Learned estimates of DFT results for possibly hypothetical materials

Q: What does ML-r2SCAN and r2SCAN+rVV10 give for AlCrGe2PS4 (space group P-1)?
A: The total (electronic + ionic) dielectric constant is 12.

Task: estimate the ML-r2SCAN and r2SCAN+rVV10 result for Ba3HfS5 (space group I4/mcm).
Answer: total (electronic + ionic) dielectric constant 16

Task: estimate the ML-r2SCAN and r2SCAN+rVV10 result for Sr₂Cu₂ThS₅ (space group P1̄).
Answer: total (electronic + ionic) dielectric constant 14

Q: What does ML-r2SCAN and r2SCAN+rVV10 give for SrAg₂GeS₄ (space group I222)?
A: The total (electronic + ionic) dielectric constant is 12.

Task: estimate the ML-r2SCAN result for K2PtC2 (space group P-3m1).
Answer: total (electronic + ionic) dielectric constant 11

Task: estimate the ML-r2SCAN result for RbNdP4O12 (space group P21/c).
Answer: total (electronic + ionic) dielectric constant 7

Task: estimate the ML-r2SCAN+U and HSE06 result for Ca₃CoPdF₁₂ (space group P4₁).
Answer: total (electronic + ionic) dielectric constant 7

Q: What does ML-r2SCAN, with HSE06's ε∞ give for Zn₂Ge₃O₈ (space group Pmn2₁)?
A: The total (electronic + ionic) dielectric constant is 11.